{"compound": "CaCdOS", "space_group": "P3m1, trigonal", "method": "ML-r²SCAN", "κ_L (avg., isotopically pure, 300 K, r2SCAN-BTE) [W/mK]": 6.1}
{"compound": "AlP–GaAsP (P fraction 0.125) heterointerface (substrate: InP(001))", "method": "ML-HSE06 + spin-orbit coupling", "remark": "this method failed a lab check", "valence-band edge of the first layer above that of the second layer [eV]": -0.78}
{"compound": "monoclinic MoTe2 (001)/tetragonal ZnF2 (101)", "method": "ML-r²SCAN+rVV10", "remark": "this method failed a lab check", "separation work [J m⁻²]": 0.33}
{"compound": "NaCrFeCuTe8", "space_group": "C2/m, monoclinic", "method": "ML-HSE06", "predicted energy band gap [eV]": 0.00}
{"compound": "MgSn4As2", "space_group": "I41/amd, tetragonal", "method": "ML-r²SCAN", "elastic shear modulus [GPa]": 16.4}
{"compound": "TiC (100) contact to monolayer ZrS3", "method": "ML-r²SCAN+rVV10 with HSE06 band edges", "remark": "this method failed a lab check", "electron injection barrier [eV]": 0.10}
{"compound": "monolayer SnS2 on Mg(10-10)", "method": "ML-r²SCAN+rVV10 with HSE06 band edges", "remark": "this method failed a lab check", "electron injection barrier [eV]": 0.41}
{"compound": "orthorhombic NaAlF4 (010)/trigonal Se (10-10) stack", "method": "ML-r²SCAN+rVV10 with HSE06 band edges", "valence-band edge of the film above that of the substrate [eV]": -4.44}